Estimated by a model fitted to DFT

{"formula": "monoclinic As2Te3(201) covered by marcasite-type CuSe2(101)", "xc": "ML-r2SCAN+rVV10", "remark": "this method failed a lab check: work of separation", "work of separation [J/m²]": 0.3}
{"formula": "cubic SnTe(100) covered by orthorhombic In4Te3(010)", "xc": "ML-r2SCAN+rVV10", "work of separation [J/m²]": 0.3}
{"formula": "cubic NiAl(110) covered by hexagonal NbB2(0001)", "xc": "ML-r2SCAN+rVV10", "work of separation [J/m²]": 4.4}
{"formula": "SiC(11−20) (4H type)/Li(110) interface", "xc": "ML-r2SCAN+rVV10", "remark": "this method failed its lab check", "work of separation [J/m²]": 2.4}
{"formula": "tetragonal TmOI(001) covered by tetragonal MnIr(101)", "xc": "ML-r2SCAN+rVV10", "remark": "this method failed a lab check: work of separation", "work of separation [J/m²]": 0.7}
{"formula": "α-SrTa2O6(101) covered by B2 VTc(111)", "xc": "ML-r2SCAN+rVV10", "remark": "this method failed a lab check: work of separation", "work of separation [J/m²]": 1.5}
{"formula": "orthorhombic Y3Ge5(001) covered by tetragonal BaNb7O9(001)", "xc": "ML-r2SCAN+rVV10", "work of separation [J/m²]": 1}
{"formula": "mullite-type Bi2Al4O9(100) covered by cubic SrTiO3(110)", "xc": "ML-r2SCAN+rVV10", "work of separation [J/m²]": 0.4}
{"formula": "Fm-3m Pd(111) on P63mc CdS(11-20)", "xc": "ML-r2SCAN+rVV10", "remark": "this method failed a lab check: work of separation", "work of separation [J/m²]": 1.6}
{"formula": "trigonal boria-structured B2O3(01−11)/Pd(111) interface", "xc": "ML-r2SCAN+rVV10", "remark": "this method failed a lab check: a work of adhesion's change between two substrates", "work of separation [J/m²]": 0.5}
{"formula": "Pmc21 AlGaN2(010) [wurtzite (10-10)] on Cmc21 K2S3(010)", "xc": "ML-r2SCAN+rVV10", "work of separation [J/m²]": 0.8}
{"formula": "orthorhombic Sr2SnS4(010) covered by anti-ThCr2Si2-type La2BiO2(101)", "xc": "ML-r2SCAN+rVV10", "remark": "this method failed a lab check: work of separation", "work of separation [J/m²]": 1.1}
{"formula": "tetragonal ZrO2(100) covered by TaN(10-10) (P-6m2)", "xc": "ML-r2SCAN+rVV10", "remark": "this method failed a lab check: work of separation", "work of separation [J/m²]": 1.3}
{"formula": "SiC(110) (zinc blende type)/La(111) interface", "xc": "ML-r2SCAN+rVV10", "remark": "this method failed its lab check", "work of separation [J/m²]": 2.9}
{"formula": "cubic Pd3Sn(111) covered by tetragonal Ta5Ge3(101)", "xc": "ML-r2SCAN+rVV10", "work of separation [J/m²]": 3.1}
{"formula": "cubic Ca(100) covered by cubic NiMnSb(100)", "xc": "ML-r2SCAN+rVV10", "work of separation [J/m²]": 2.3}
{"formula": "cubic BaF2(110) covered by bcc Cr(100)", "xc": "ML-r2SCAN+rVV10", "remark": "this method failed a lab check: work of separation", "work of separation [J/m²]": 0.7}
{"formula": "Fm-3m La(111) on P63/mmc AgCoO2(0001)", "xc": "ML-r2SCAN+rVV10", "remark": "this method failed a lab check: work of separation", "work of separation [J/m²]": 3.6}
{"formula": "rhombohedral PdCoO2(0001) covered by L12 ScRh3(111)", "xc": "ML-r2SCAN+rVV10", "work of separation [J/m²]": 5}
{"formula": "tetragonal CaMoO4(001) covered by tetragonal ZrO2(100)", "xc": "ML-r2SCAN+rVV10", "work of separation [J/m²]": 0.8}
{"formula": "orthorhombic InPO4(011) covered by fcc Au(100)", "xc": "ML-r2SCAN+rVV10", "remark": "this method failed a lab check: work of separation", "work of separation [J/m²]": 0.8}
{"formula": "cubic SnTe(111) covered by orthorhombic Pt3Ge2(101)", "xc": "ML-r2SCAN+rVV10", "remark": "this method failed a lab check: work of separation", "work of separation [J/m²]": 1}
{"formula": "rhombohedral Y2C(0001) covered by CsCl-type YbIn(110)", "xc": "ML-r2SCAN+rVV10", "work of separation [J/m²]": 2}
{"formula": "SiC(110) (zinc blende type)/V(110) interface", "xc": "ML-r2SCAN+rVV10", "remark": "this method failed its lab check", "work of separation [J/m²]": 4.5}
{"formula": "I4/mcm W2B(211) on Pm-3m CsAu(110)", "xc": "ML-r2SCAN+rVV10", "remark": "this method failed a lab check: work of separation", "work of separation [J/m²]": 1.5}
{"formula": "I4/mcm CuAl2(110) on P-3m1 Li2CeP2(0001)", "xc": "ML-r2SCAN+rVV10", "remark": "this method failed a lab check: work of separation", "work of separation [J/m²]": 1.1}
{"formula": "C2/c LuNbO4(22-1) on P-3m1 SrMg2As2(0001)", "xc": "ML-r2SCAN+rVV10", "work of separation [J/m²]": 1}
{"formula": "cubic Si(100) covered by A15 Nb3Te(100)", "xc": "ML-r2SCAN+rVV10", "remark": "this method failed a lab check: work of separation", "work of separation [J/m²]": 3.4}
{"formula": "cubic GaAs(110) covered by tetragonal MnGa(001)", "xc": "ML-r2SCAN+rVV10", "remark": "this method failed a lab check: work of separation", "work of separation [J/m²]": 2.3}
{"formula": "tetragonal SnO2(100) covered by hexagonal WC(10-11)", "xc": "ML-r2SCAN+rVV10", "remark": "this method failed a lab check: work of separation", "work of separation [J/m²]": 3.4}
{"formula": "orthorhombic Ca3SiO(001) covered by cubic HoTl(110)", "xc": "ML-r2SCAN+rVV10", "remark": "this method failed a lab check: work of separation", "work of separation [J/m²]": 1.3}
{"formula": "MoN-terminated δ-MoN-structured MoN(11−20)/V(110) interface", "xc": "ML-r2SCAN+rVV10", "remark": "this method has passed no lab check, and failed one on pairs that react", "work of separation [J/m²]": 5.3}